Formula & Symmetry & Theory & C$_{12}$ [GPa] \\
\hline
monoclinic AgCa$_{2}$N$_{2}$ & C2/m & ML-DFT-r2SCAN & 38 \\
Cu$_4$GeP$_8$ & I4$_1$/a & ML-DFT-r2SCAN & 56 \\
AlSc9Se20 & P-1 & ML-r2SCAN+rVV10 & 28 \\
Sc$_2$PtAuGa$_4$ intermetallic & Amm2 & ML-DFT-r2SCAN & 108 \\